ML-r2SCAN+rVV10 gives a hexagonal Ru(0001)/tetragonal Pt3Ge(101) stack a smallest cross-interface atomic separation of 2.56 Å.
ML-r2SCAN+rVV10 predicts that Pnma Co2Si(001) on P-6m2 WC(11-20) has a smallest cross-interface atomic separation of 1.86 Å.
ML-r2SCAN+rVV10 gives a cubic GeTe(100)/cubic KCl(100) stack a smallest cross-interface atomic separation of 3.46 Å.
ML-r2SCAN+rVV10 predicts that a monoclinic BiVO4(010)/orthorhombic Sr2In2O5(100) stack has a smallest cross-interface atomic separation of 1.99 Å.
ML-r2SCAN+rVV10 gives Fm-3m Ag(100) on C2/m AlNbO4(001) a smallest cross-interface atomic separation of 2.48 Å.
ML-r2SCAN+rVV10 gives Im-3m W(100) on P-3m1 CaZn2As2(0001) a smallest cross-interface atomic separation of 2.59 Å.
ML-r2SCAN+rVV10 predicts that a cubic SrTiO3(110)/trigonal CaMg2As2(0001) stack has a smallest cross-interface atomic separation of 1.96 Å.
ML-r2SCAN+rVV10 gives a hexagonal BN(0001)/cubic Ba2MgWO6(111) stack a smallest cross-interface atomic separation of 2.61 Å.
ML-r2SCAN+rVV10 predicts that R3m GeTe(11-20) on I-42d CuInS2(110) has a smallest cross-interface atomic separation of 2.45 Å.
ML-r2SCAN+rVV10 gives a face-centered cubic Au(110)/NaCl-type TmN(100) stack a smallest cross-interface atomic separation of 2.25 Å.
ML-r2SCAN+rVV10 predicts that an orthorhombic ZrGe2(010)/tetragonal FePt(101) stack has a smallest cross-interface atomic separation of 2.54 Å.
ML-r2SCAN+rVV10 gives I4/mmm In(101) on P21/c La2SiO5(100) a smallest cross-interface atomic separation of 2.31 Å.